Estimates for ideal, clean interfaces

cubic Si(100) grown on cubic YN(100) / estimated r²SCAN+rVV10 / work of separation: 1.51 J/m²
hexagonal MoC(11-20) grown on face-centered cubic Ni(110) / estimated r²SCAN+rVV10 / work of separation: 3.85 J/m²
P63/mmc Ti2AlC(0001) on R-3m RbHoS2(11-20) / estimated r²SCAN+rVV10 (remark: this method failed a lab check: work of separation) / work of separation: 1.75 J/m²
cubic Sc3InN(111) grown on cubic TiW(100) [bcc (100)] / estimated r²SCAN+rVV10 / work of separation: 3.11 J/m²